These calculated values have been blurred a little, so none is exact

With approximate HSE06, we obtain for Nb on Hf's site next to Si on Hf's site in monoclinic HfO2 (P21/c) a defect-pair binding energy for Nb_Hf(+1) + Si_Hf(0) → Nb_Hf–Si_Hf(+1) of 0.4 eV.